Estimates, from a fitted model

Columns: ML-estimated c-axis lattice constant [Å]; ML-estimated characteristic Debye temperature [K]; ML-estimated bulk modulus B [GPa]; ML-estimated formation enthalpy [eV per atom]
La₀.₃In₀.₇CuSe₂ (I4̄2d) = 12.3 219 55 -0.76
GaZnDy₃Se₇ (P6₃) = 6.2 237 61 -1.59
RbH3Pt3SeS3N2 (I41/a) = 8.5 184 28 -0.27
BiWSm₃O₉ (P6₃) = 8.6 349 130 -2.97
Ge₀.₆₆V₀.₃₄S (P6₃/mmc) = 9.0 318 49 -0.63
CrNiNaF₆ (P4₂/mnm) = 8.0 423 66 -2.76
Ho₄I₆O (P6₃mc) = 9.9 144 28 -1.79
Zn3LuSb2 (P6/mmm) = 7.0 212 58 -0.39
LaBaNi2O6 (P4/mmm) = 9.6 429 150 -2.15
Rh₂HoGe₂ (I4/mmm) = 10.3 314 140 -0.90
scheelite-type lithium scandium tetrafluoride = 9.2 487 78 -3.92
PbCsN (P6₃mc) = 10.3 132 24 -0.08
TaTe₀.₂O₁.₈ (R3m) = 16.2 337 150 -2.60
GeCl (P3̄m1) = 8.4 163 12 -0.64
LiNiSb (P63/mmc) = 5.5 309 77 -0.45
PdHoSi (P6₃mc) = 4.94 294 120 -1.04
Fe₂.₀₁Mn₀.₀₃Mo₂.₈₈W₀.₁O₈ (P6₃mc) = 10.2 434 140 -1.86
Cd₁₀Ru₂Sr (P4₂/nnm) = 6.1 213 69 -0.08
RuNdIO (P4/nmm) = 13.0 190 53 -1.95
GeTe₀.₉₅S₀.₀₅ (R3m) = 12.6 213 36 -0.22
SrCo1.26Ni0.74As2 (I4/mmm) = 11.7 251 65 -0.65
Zn₂SbH₄F₁₃ (P4₃22) = 9.9 295 26 -2.20
La3Si4Rh29C10 (P4/nmm) = 5.5 345 220 -0.43
Al3Au2 (I4/mmm) = 11.1 284 120 -0.39
InAsSe₃ (R3̄m) = 22.3 190 36 -0.36
MgLu2Se2S2 (R-3m) = 18.4 237 67 -2.01
Sr2HCoN2 (P42/mnm) = 7.6 335 71 -0.73
PrAgSn (P63mc) = 7.6 252 66 -0.64
Y2B3Rh (P-62c) = 6.4 500 150 -0.77
Rb3B6ClO10 (R3m) = 9.4 429 55 -2.62
CuCa₀.₇Fe₀.₃O₂ (R3̄m) = 13.6 388 120 -1.85
Na2PdI6 (P4/mnc) = 11.7 110 14 -0.70